To the reader: each result here is what a machine-learned model estimates the named functional would give, not a calculation or measurement. Some random noise has been added.

If surrogate HSE06 is used for a complex of the Zn_Si substitutional defect and a substitutional Sc atom at nearest-neighbour separation in silicon (remark: all defects neutral), the resulting defect-defect binding energy is about 1.6 eV.
The table lists the surrogate HSE06 pairwise binding energy for the Ta adatom paired with an adsorbed Mo atom at nearest-neighbour distance in monolayer MoSe2 (remark: all defects neutral) as 2.04 eV.
The value we adopt for the surrogate HSE06 pair stabilization energy (energy saved by combining two neutral defects into a neutral complex) of Pt occupying one In site next to the Zn_i defect in InP is 1.2 eV.
The short answer is that the surrogate HSE06 neutral-state binding energy for the first-neighbour pair formed by an empty N lattice site and Sb occupying one B site in BN (F-43m) is 6.7 eV.
